Surrogate-model predictions

compound, theory, remark, result
MgO(100) (Fm-3m)/Ba2ZnAs2(010) (Ibam), ML-r2SCAN+rVV10, -, ideal work of separation (W_sep) 0.45 J/m^2
ScAs(100) (Fm-3m)/Mo3Si(100) (Pm-3n), ML-r2SCAN+rVV10, -, ideal work of separation (W_sep) 2.08 J/m^2
Al(111) (Fm-3m)/FeNi(001) (P4/mmm), ML-r2SCAN+rVV10, -, ideal work of separation (W_sep) 3.75 J/m^2
Ru5Si3(110) (Pbam)/CoAl(110) (Pm-3m), ML-r2SCAN+rVV10, -, ideal work of separation (W_sep) 4.65 J/m^2
Pt3Ge(211) (I4/mcm)/NaN3(01-12) (R-3m), ML-r2SCAN+rVV10, this method failed a lab check: work of separation, ideal work of separation (W_sep) 0.62 J/m^2
Ag(001) on K-ended KMgF3(001) (cubic perovskite structure), ML-r2SCAN+rVV10, this method failed a lab check: a work of adhesion's change between two substrates, separation work 0.3 J/m^2
Re(0001) (P6_3/mmc)/In(101) (I4/mmm), ML-r2SCAN+rVV10, -, ideal work of separation (W_sep) 2.88 J/m^2
NaN3(11-20) (R-3m)/CaSe(100) (Fm-3m), ML-r2SCAN+rVV10, -, ideal work of separation (W_sep) 0.39 J/m^2
ScSi(111) (Cmcm)/GaSe(0001) (P-6m2), ML-r2SCAN+rVV10, this method failed a lab check: work of separation, ideal work of separation (W_sep) 0.47 J/m^2
SrTl(110) (Pm-3m)/OsAl2(001) (I4/mmm), ML-r2SCAN+rVV10, this method failed a lab check: work of separation, ideal work of separation (W_sep) 1.74 J/m^2
MoC(10−11) covered by Ti(0001), ML-r2SCAN+rVV10, "this method has passed no lab check, and failed one on pairs that react", separation work 4.94 J/m^2
P63/mcm Hf5Si3(0001) on Fm-3m K2O(111), ML-r2SCAN+rVV10, this method failed a lab check: work of separation, ideal work of separation (W_sep) 2.17 J/m^2
TbHg(110) (Pm-3m)/PtSn(10-11) (P6_3/mmc), ML-r2SCAN+rVV10, -, ideal work of separation (W_sep) 2.77 J/m^2
LiGa(100) (Fd-3m)/TiTc(100) (Pm-3m), ML-r2SCAN+rVV10, -, ideal work of separation (W_sep) 3.73 J/m^2
C2/c Cu6Sn5(100) on I4/mmm Sr4As2O(001), ML-r2SCAN+rVV10, this method failed a lab check: work of separation, ideal work of separation (W_sep) 1.1 J/m^2
FeNi3(100) (Pm-3m)/YB4(001) (P4/mbm), ML-r2SCAN+rVV10, -, ideal work of separation (W_sep) 4.56 J/m^2
Sc3InN(110) (Pm-3m)/CoSi(110) (P2_13), ML-r2SCAN+rVV10, -, ideal work of separation (W_sep) 3.16 J/m^2
Hf3Ge2(100) (P4/mbm)/CrO2(100) (P4_2/mnm), ML-r2SCAN+rVV10, -, ideal work of separation (W_sep) 3.78 J/m^2
MoP(10-10) (P-6m2)/Mo(110) (Im-3m), ML-r2SCAN+rVV10, -, ideal work of separation (W_sep) 4.58 J/m^2
SnO(001) covered by Ca(111), ML-r2SCAN+rVV10, this method failed a lab check: a work of adhesion's change between two substrates, separation work 0.61 J/m^2
AlB2(0001) (P6/mmm)/HfO2(101) (P4_2/nmc), ML-r2SCAN+rVV10, this method failed a lab check: work of separation, ideal work of separation (W_sep) 1.37 J/m^2
P63/mmc Ti3Al(0001) on R-3m Pt3Te4(0001), ML-r2SCAN+rVV10, -, ideal work of separation (W_sep) 2.08 J/m^2
P63/mmc CuS(0001) on F-43m BN(110), ML-r2SCAN+rVV10, this method failed a lab check: work of separation, ideal work of separation (W_sep) 0.91 J/m^2
WTe2(001) (Pmn2_1)/TiGa3(101) (I4/mmm), ML-r2SCAN+rVV10, -, ideal work of separation (W_sep) 0.8 J/m^2
P6/mmm YbSi2(10-11) on P6/mmm TiB2(0001), ML-r2SCAN+rVV10, -, ideal work of separation (W_sep) 3.98 J/m^2
YPt3(100) (Pm-3m)/Co(0001) (P6_3/mmc), ML-r2SCAN+rVV10, -, ideal work of separation (W_sep) 3.81 J/m^2
Pm-3m LaPd3(111) on 4H SiC(0001)A, ML-r2SCAN+rVV10, this method failed a lab check: work of separation, ideal work of separation (W_sep) 4.07 J/m^2
TiSi(001) covered by Pd(111), ML-r2SCAN+rVV10, "this method has passed no lab check, and failed one on pairs that react", separation work 4.19 J/m^2
PdSi(011) (Pnma)/Os(0001) (P6_3/mmc), ML-r2SCAN+rVV10, -, ideal work of separation (W_sep) 3.69 J/m^2
MoP(0001) (P-6m2)/Pd5B2(100) (C2/c), ML-r2SCAN+rVV10, -, ideal work of separation (W_sep) 4.47 J/m^2
NiSi2(110) covered by AgMg(110), ML-r2SCAN+rVV10, "this method has passed no lab check, and failed one on pairs that react", separation work 1.97 J/m^2
IrO2(101) (P4_2/mnm)/InTe(100) (Fm-3m), ML-r2SCAN+rVV10, -, ideal work of separation (W_sep) 1.39 J/m^2